In place of calculations or measurements, all entries below give a machine-learned model's estimate of what the named method would yield. Some random noise has been added.

Surrogate r²SCAN predicts the segregation energy (energy change on moving the dopant from inside the semiconductor to its most stable interface site) for Mg occupying one Ge site at the Ge(111) face beneath a layer of HfC (rock salt) (remark: an idealized interface) to be about -1.91 eV.
Method: surrogate r²SCAN; property: work of separation (relaxed, with the impurity staying on whichever surface gives the lower energy); structure: Hf(0001)/Mo-terminated Mo3Si(110) with a sheet density of 5.0e14 H atoms per cm² between film and substrate (remark: not checked against measurements); value: 3.7 J/m^2.
Estimated relaxed work of adhesion for Ni(111) on β-silicon nitride-structured Si3N4(0001) with N at a dose of 2.0e14 cm^-2 between them (remark: this method failed its lab check) (surrogate r2SCAN+rVV10): about 2.14 J/m^2.
When the Sn(100)/VC(001) boundary decorated with an amount of Cl equivalent to 0.50 ML (remark: not checked against measurements) is treated with surrogate r²SCAN, the work of adhesion (energy per area to part the interface into relaxed surfaces, leaving the impurity where the energy is lower) is 0.09 J/m^2.
If you need the pairing energy for neutral defects (positive if bound) for Co on Ge's site next to Mg on Ge's site in diamond-cubic Ge (Fd-3m), surrogate HSE gives 0.73 eV.
At the surrogate r2SCAN+rVV10 level, the relaxed adhesion energy (work per area to split the interface, minimized over which surface keeps the impurity) for a film of Ag(001) on SnO2(110) with N at a coverage of 3/4 ML at the interface (remark: this method failed a lab check: a work of adhesion's change between two substrates) is about 0.49 J/m^2.
The surrogate r2SCAN+rVV10 number for the relaxed work of adhesion of the W(110)/LaAlO3(11-20) stack with N at 3.7 atoms per nm² between the layers (remark: this method failed a lab check: a work of adhesion's change between two substrates) is 2.03 J/m^2.
The surrogate r²SCAN functional places the bulk-to-interface segregation energy for an interface between ScRu and Si(111) containing an interstitial Ru atom (remark: an idealized interface) at about -2.6 eV.
[surrogate HSE] The binding energy E_b for neutral defects (> 0 is attractive) for a Ca dopant on a B site complexed with the Hf interstitial in zinc-blende boron monoarsenide is 3.1 eV.
For the complex formed when a single Au interstitial joins the dopant-decorated vacancy C2V in diamond cubic Si (Fd-3m), we find the surrogate HSE attachment energy (one extra neutral interstitial joining a neutral cluster, positive if bound) to be 5.0 eV.
Modelling the interface between Cu(111) and β-gallia-structured Ga2O3(100) containing 13.3 atoms of Cl per square nanometre (remark: not checked against measurements) with surrogate r²SCAN, one finds that the relaxed separation work (lower of the values for leaving the impurity on the film or on the substrate) is about 0.13 J/m^2.
Method: surrogate r²SCAN; property: bulk-to-interface transfer energy (dopant energy at the best interface site minus that in the semiconductor); structure: a-La2O3 on Ge(100) with an extra N atom between lattice sites at the interface (remark: an idealized interface; a learned potential made the glass); value: -1.8 eV.
